Rough figures, taken from calculations and perturbed at random

According to approximate HSE06, the Te_Si-Zn_Si pair in diamond cubic Si (space group Fd-3m) has a transition level above valence band (+1/0) of 0.51 eV. According to approximate HSE06, a vacant C site in 3C-SiC has a ε(+1/0) − E_V of 1.68 eV. At the approximate HSE06 level, W at a Hf site next to an O vacancy in monoclinic HfO2 shows a binding energy (positive if they attract) (W_Hf(-1) + v_O(-1) → W_Hf–v_O(-2)) of 1.59 eV.